crystal  space group  case  theory  remark  result
interface between In(101) and thortveitite-type Sc2Si2O7(110)  -  -  ML-r2SCAN+rVV10 with HSE06 band edges  -  Schottky barrier to the conduction band 1.63 eV
indium  No. 229  migration of the In vacancy, path: the easiest  ML-r2SCAN on a learned potential's paths  -  migration energy barrier 0.13 eV
Co4RuS8Y4  No. 189  -  ML-DFT (r2SCAN)  -  room-temperature resistivity 115 uOhm cm
Cs2FeH6Li  No. 164  -  ML-DFT (r2SCAN)  without LO-TO splitting  ω_max(Γ) 1620 1/cm
Li6Ga3Si2B3S20  I-4  -  ML-DFT (r2SCAN)  without LO-TO splitting  ω_max(Γ) 758 1/cm
Ta0.46P0.27Si0.15Ge0.12O2.365 glass  -  -  ML-r2SCAN+rVV10  a learned potential made the glass  Young's modulus 71 GPa
(113) CuNbNi12Zn2 surface  No. 123  -  ML-DFT (r2SCAN)  -  surface energy γ 2.19 J/m2
F-43m GaSb(110) on C2/c BiVO4(010)  -  -  ML-r2SCAN+rVV10 with HSE06 band edges  -  valence band offset of the film with respect to the substrate 2.84 eV
ordered Zr0.875Ti0.125Te6P2  No. 5  -  ML-hybrid DFT (HSE06)  -  predicted band gap Eg 0.87 eV
PbF4(001)/YCrO3(100) heterojunction  -  -  ML-r2SCAN+rVV10 with HSE06 band edges  -  valence band offset of the film with respect to the substrate -2.49 eV
inverse perovskite Ba3OSi  -  Ba_i migration, ion charge: 2, path: the easiest  ML-r2SCAN+rVV10 on a learned potential's paths  -  migration energy barrier 0.07 eV
amorphous As26La19Se48Te7  -  -  ML-DFT (r2SCAN)  a learned potential made the glass  static relative permittivity 19.3